{"formula": "Zr2La2O7", "sg": "Cmc2_1", "xc": "ML-HSE06 hybrid DFT", "estimated bandgap [eV]": 5.48}
{"formula": "SnAmGaEuO6", "sg": "F-43m", "xc": "ML-HSE06 hybrid DFT", "estimated bandgap [eV]": 0.37}
{"formula": "Al2ZnSiAs4", "sg": "I-4", "xc": "ML-HSE06 hybrid DFT", "estimated bandgap [eV]": 1.91}
{"formula": "Li2O2", "sg": "Immm", "xc": "ML-HSE06 hybrid DFT", "estimated bandgap [eV]": 4.50}
{"formula": "C4H9NaO7", "sg": "P-1", "xc": "ML-HSE06 hybrid DFT", "estimated bandgap [eV]": 5.96}
{"formula": "ordered Cd0.75Zn0.25Te", "sg": "I-42m", "xc": "ML-G0W0 with spin-orbit coupling", "estimated bandgap [eV]": 1.67}
{"formula": "Cd(C4H3O2N2)Cl·H2O", "sg": "P2_1/c", "xc": "ML-HSE06 hybrid DFT", "estimated bandgap [eV]": 4.93}
{"formula": "Hg2RbF5", "sg": "Cmcm", "xc": "ML-HSE06 hybrid DFT", "estimated bandgap [eV]": 3.02}
{"formula": "Ru2Bi5O12", "sg": "C2/m", "xc": "ML-GW (G0W0 from HSE06)", "estimated bandgap [eV]": 1.36}
{"formula": "C15H19NO3", "sg": "P-1", "xc": "ML-HSE06 hybrid DFT", "estimated bandgap [eV]": 4.13}
{"formula": "BeAg2GeS4", "sg": "I-42m", "xc": "ML-DD-r²SCANH with spin-orbit coupling", "estimated bandgap [eV]": 2.21}
{"formula": "MgSrZnO3", "sg": "C2/c", "xc": "ML-HSE06 hybrid DFT", "estimated bandgap [eV]": 4.15}
{"formula": "ZrSeF2", "sg": "I-4", "xc": "an ML model of an optimally tuned hybrid with spin-orbit coupling", "estimated bandgap [eV]": 2.86}
{"formula": "Nd10Lu3Sc3O24", "sg": "R3", "xc": "ML-HSE06 hybrid DFT", "remark": "4f levels left out", "estimated bandgap [eV]": 5.43}
{"formula": "GaIn2CsP2Te2", "sg": "I-4m2", "xc": "ML-G0W0 with spin-orbit coupling", "estimated bandgap [eV]": 1.37}
{"formula": "Sn2ScNaBr8", "sg": "P2/m", "xc": "ML-HSE06 hybrid DFT", "estimated bandgap [eV]": 2.86}
{"formula": "CdInPS", "sg": "I212121", "xc": "ML-HSE06 hybrid DFT", "estimated bandgap [eV]": 1.59}
{"formula": "Pt2Sn2Cu6Ti5S4", "sg": "P-6m2", "xc": "ML-HSE06 hybrid DFT", "estimated bandgap [eV]": 0.00}
{"formula": "V8AuMg7O16", "sg": "P-1", "xc": "ML-HSE06 hybrid DFT", "estimated bandgap [eV]": 1.20}
{"formula": "NbBa2OSe3", "sg": "Immm", "xc": "ML-HSE06 hybrid DFT", "estimated bandgap [eV]": 0.00}
{"formula": "Cd8SiSn3Ge4As8P8", "sg": "P1", "xc": "ML-HSE06 hybrid DFT", "estimated bandgap [eV]": 1.09}
{"formula": "Al6Sb4Te3", "sg": "Cc", "xc": "ML-HSE06 hybrid DFT", "estimated bandgap [eV]": 1.76}
{"formula": "SrRuO4", "sg": "P21/c", "xc": "ML-HSE06 hybrid DFT", "estimated bandgap [eV]": 2.55}
{"formula": "TiTl2KBr6", "sg": "P-1", "xc": "ML-HSE06 hybrid DFT", "estimated bandgap [eV]": 2.49}
{"formula": "InMnBa2Se5", "sg": "Cmc2_1", "xc": "ML-HSE06 hybrid DFT", "estimated bandgap [eV]": 0.00}
{"formula": "Mg2BaO3", "sg": "Cmc2_1", "xc": "ML-G0W0 with spin-orbit coupling", "estimated bandgap [eV]": 5.88}
{"formula": "NaMoO2(AsO4)", "sg": "P21/c", "xc": "ML-HSE06 hybrid DFT", "estimated bandgap [eV]": 4.39}
{"formula": "ZnMnAl2O6", "sg": "R3", "xc": "ML-HSE06 hybrid DFT", "estimated bandgap [eV]": 3.88}
{"formula": "Li5Ca6In3Os2Cl30", "sg": "R3", "xc": "ML-HSE06 hybrid DFT", "estimated bandgap [eV]": 2.87}
{"formula": "AgBSi2As4", "sg": "I-4", "xc": "ML-DD-RSH-CAM with spin-orbit coupling", "estimated bandgap [eV]": 0.94}
{"formula": "Bi2AgKO4", "sg": "C2", "xc": "ML-HSE06 hybrid DFT", "estimated bandgap [eV]": 2.31}
{"formula": "CrGe4O10", "sg": "P-1", "xc": "ML-HSE06 hybrid DFT", "estimated bandgap [eV]": 2.30}